Surrogate-model predictions

P6/mmm NbB2(10-11) on Cmcm Y3Ge4(001) by surrogate r²SCAN+rVV10 -> separation work 2.1 J/m^2
film of SiC(110) [F-43m] on ZnSe<sub>2</sub>(110) by surrogate r²SCAN+rVV10 -> separation work 1.57 J/m^2
film of Re(10-10) on SnSe(100) [Pnma] by surrogate r²SCAN+rVV10 (remark: this method failed a lab check: work of separation) -> separation work 1.95 J/m^2
film of YTaO<sub>4</sub>(001) on Sr<sub>3</sub>BiN(100) by surrogate r²SCAN+rVV10 -> separation work 1.42 J/m^2
P-3m1 SnSe2(0001) on R-3m RbTbS2(10-14) by surrogate r²SCAN+rVV10 -> separation work 0.28 J/m^2
film of Zr<sub>3</sub>AlN(001) on AgLaOS(001) by surrogate r²SCAN+rVV10 (remark: this method failed a lab check: work of separation) -> separation work 2.41 J/m^2
film of Ti<sub>8</sub>C<sub>5</sub>(0001) on 6H SiC(0001)B by surrogate r²SCAN+rVV10 (remark: this method failed a lab check: work of separation) -> separation work 7.5 J/m^2
film of MnPd(110) on HfMo<sub>2</sub>(111) by surrogate r²SCAN+rVV10 -> separation work 4 J/m^2
film of Dy(0001) on HfN(100) by surrogate r²SCAN+rVV10 -> separation work 2.47 J/m^2
film of TmMg(100) on V<sub>6</sub>Si<sub>5</sub>(010) by surrogate r²SCAN+rVV10 -> separation work 3.36 J/m^2
film of Mo<sub>3</sub>Te<sub>4</sub>(10-11) on YB<sub>2</sub>(10-11) by surrogate r²SCAN+rVV10 -> separation work 1.67 J/m^2
film of Ca<sub>4</sub>As<sub>2</sub>O(001) on Ag<sub>2</sub>GeO<sub>3</sub>(001) by surrogate r²SCAN+rVV10 -> separation work 2.07 J/m^2
film of PdSe<sub>2</sub>(001) on Cu<sub>2</sub>ZnSiTe<sub>4</sub>(001) by surrogate r²SCAN+rVV10 -> separation work 0.56 J/m^2
P63/mmc Ti3Al(20-21) on I41/amd HfSiO4(101) by surrogate r²SCAN+rVV10 (remark: this method failed a lab check: work of separation) -> separation work 2.14 J/m^2
film of ZrB<sub>12</sub>(110) on ZrCoBi(110) by surrogate r²SCAN+rVV10 (remark: this method failed a lab check: work of separation) -> separation work 3.1 J/m^2
film of ThRh<sub>3</sub>(100) on MnBi(10-10) by surrogate r²SCAN+rVV10 -> separation work 3.46 J/m^2
film of CoGe(110) on La<sub>2</sub>BiO<sub>2</sub>(103) by surrogate r²SCAN+rVV10 -> separation work 1.54 J/m^2
film of HfGe<sub>2</sub>(001) on Sc<sub>3</sub>InN(110) by surrogate r²SCAN+rVV10 -> separation work 2.09 J/m^2
film of TaS<sub>2</sub>(0001) on cubic CdSe(111)A by surrogate r²SCAN+rVV10 (remark: this method failed a lab check: work of separation) -> separation work 0.37 J/m^2
P6/mmm FeSn(10-10) on Fm-3m Au(110) by surrogate r²SCAN+rVV10 -> separation work 2.31 J/m^2
film of TmAu(110) on Y<sub>2</sub>BiO<sub>2</sub>(101) by surrogate r²SCAN+rVV10 -> separation work 1.65 J/m^2
film of Ti<sub>5</sub>Si<sub>3</sub>(10-10) on YPt<sub>2</sub>(100) by surrogate r²SCAN+rVV10 -> separation work 3.58 J/m^2
Al(001)/MgF<sub>2</sub>(101) by surrogate r²SCAN+rVV10 (remark: this method failed a lab check: a work of adhesion's change between two substrates) -> ideal work of separation (W<sub>sep</sub>) 0.34 J/m^2
La(001)/PbO(001) by surrogate r²SCAN+rVV10 (remark: this method failed a lab check: a work of adhesion's change between two substrates) -> ideal work of separation (W<sub>sep</sub>) 0.66 J/m^2
film of NdGa<sub>2</sub>(10-12) on MgAg(111) by surrogate r²SCAN+rVV10 -> separation work 2.07 J/m^2
RuAl(110)/Ta-terminated tungsten carbide-structured TaN(10−11) by surrogate r²SCAN+rVV10 (remark: this method has passed no lab check, and failed one on pairs that react) -> ideal work of separation (W<sub>sep</sub>) 4.5 J/m^2
film of HfMo<sub>2</sub>(111) on MnPS<sub>3</sub>(001) by surrogate r²SCAN+rVV10 (remark: this method failed a lab check: work of separation) -> separation work 2.75 J/m^2
film of VN(100) on SrGa<sub>4</sub>(112) by surrogate r²SCAN+rVV10 -> separation work 1.04 J/m^2
film of NaLuS<sub>2</sub>(0001) on Cu<sub>2</sub>CdSiSe<sub>4</sub>(010) by surrogate r²SCAN+rVV10 -> separation work 0.36 J/m^2
R-3m KLuS2(10-14) on P212121 BaSiO3(001) by surrogate r²SCAN+rVV10 -> separation work 0.67 J/m^2
film of SiO<sub>2</sub>(101) [I-42d] on YOF(0001) by surrogate r²SCAN+rVV10 -> separation work 1.72 J/m^2
P-31m Ta2N(0001) on Fd-3m ZrMo2(111) by surrogate r²SCAN+rVV10 -> separation work 6.7 J/m^2